TbBi<sub>2</sub>Se<sub>4</sub>Cl (P4/mmm)
functional: ML-r²SCAN
static dielectric constant κ: 46.3